These notes report only estimates from a machine-learned model of what the named methods would give, not calculations or measurements. Some random noise has been added.

The predicted dopant segregation energy (positive if the dopant prefers the semiconductor interior to every interface site) for substitutional arsenic at the interface between TaN and Ge(111) (remark: an idealized interface), using ML-predicted DFT (r2SCAN), is -1.5 eV.
Turning to aluminum on the Si sublattice at the plane of contact between Lu3Si5 (AlB2 type with ordered vacancies) and Si(111) (remark: an idealized interface), the ML-predicted DFT (r2SCAN) segregation energy (negative when the best interface site is more stable than a site inside the semiconductor) amounts to -0.82 eV.
Within the ML-predicted DFT (r2SCAN) approximation, the solute segregation energy (energy with the dopant at its preferred interface site less that with it in the semiconductor) for the tantalum interstitial at the interface that Ge(111) forms with HfC (remark: an idealized interface) takes the value -3.6 eV.
Note on the Cu_i defect placed at the PtGe (MnP type)-on-Si(111) interface (remark: an idealized interface): energy of segregation (dopant at the optimal interface site minus dopant in the semiconductor) with ML-predicted DFT (r2SCAN) is -1.37 eV.
In ML-predicted DFT (r2SCAN), the bulk-to-interface segregation energy associated with an extra tungsten atom between lattice sites at the interface between TiSb (relaxed from COD 1531830) and Si(100) (remark: an idealized interface) is -2.44 eV.
